Machine-learning estimates for possibly hypothetical materials

Sr$_2$GeO$_4$(010) surface (Pna2$_1$, orthorhombic) by ML-DFT-r2SCAN → valence band maximum below the vacuum level 4.61 eV